Estimates, from a fitted model

Columns: ML-estimated thermal conductivity [W/(m K)]; ML-estimated bulk modulus B [GPa]
AuCdF5: 1.42, 27.2
BiK0.1NiZr0.9: 6.8, 103
RhAsSe: 10.5, 148
tetragonal GaCd2AgTe4 (I-42m, no. 121): 1.40, 40.0
cubic Cs0.2K0.8Br (Fm-3m, no. 225): 1.83, 14.6
Sn3GaRb18P11: 0.72, 20.3
Sm0.98Ho0.02S: 15.5, 60
CaTeH4O6: 1.54, 56
Ba3Sb3N7: 3.42, 67
Ta3Nd11Se3O33: 1.63, 133
Zn2CO4: 2.51, 101
tetragonal Zr0.7Ti0.3O2 (P42/nmc, no. 137): 3.46, 170
Yb0.02MgSiN1.85O0.03F0.15: 10.6, 159
Sr5Te6Hg: 0.93, 37.0
MgEuS2: 2.37, 58
hexagonal Zn3ErP3 (P63/mmc, no. 194): 3.69, 75
Al0.96Ga0.04N: 49.1, 209
Ho5Gd2: 7.5, 40.2
Ca0.5La0.5FeAs2: 1.83, 76
KPrW2O8: 2.54, 95
IrTl2O3: 2.21, 55
Ca1.004Mg0.982Fe0.011Ba0.0009Mn0.0021C2O6: 5.6, 98
Ba0.1Pb0.9O1.968: 4.08, 124
LuYbLi2F8: 2.86, 80